All results below come from a machine-learned surrogate that estimates what the named method would give; none is a calculation or measurement. Some random noise has been added.

System: bulk 2H-MoS2 with a single vanadium interstitial sitting right next to the Zr-on-Mo substitution; functional: ML-predicted HSE06; neutral complex binding energy: 1.7 eV.
We consider Bi occupying one C site and an interstitial Pd atom in adjacent positions in the SiC (F-43m) lattice, for which the ML-predicted HSE06 binding energy (separated minus paired, all defects neutral) is 0.9 eV.
For a single B atom replacing Ge located at the Ge(110)/Pt boundary (remark: an idealized interface), the ML-predicted r2SCAN best-site segregation energy is about -0.7 eV.
With exchange and correlation described by ML-predicted r2SCAN, the dopant segregation energy for C substituting for Si at the interface that Si(110) forms with GdSi2 (remark: an idealized interface) is -1.5 eV.
The predicted binding energy (energy released when two neutral defects form a neutral pair) for an interstitial Sc atom in the first coordination shell of the Cr_B substitutional defect in BN (F-43m), using ML-predicted HSE06, is 3.4 eV.
If you need the interface segregation energy (lowest-energy interface site minus semiconductor bulk site) for the Al_Ge substitutional defect at the junction of Tl (hcp) and Ge(110) (remark: an idealized interface), ML-predicted r2SCAN gives -0.3 eV.
[ML-predicted HSE06] The binding energy for Si containing an interstitial Co atom and C at a site normally held by Si as nearest neighbours (remark: all defects neutral) is 0.7 eV.
For Ta substituting for Si immediately neighbouring a single Pt atom replacing Si in SiGe, ordered as zinc blende (the real alloy is random), the neutral-pair binding energy (positive when the pair is more stable than its separate neutral parts) expected from ML-predicted HSE06 is 1.7 eV.
In the ML-predicted HSE06 description of substitutional Te on the C site adjacent to the Se_C substitutional defect in SiC (F-43m) (remark: all defects neutral), the defect-defect binding energy is -0.17 eV.
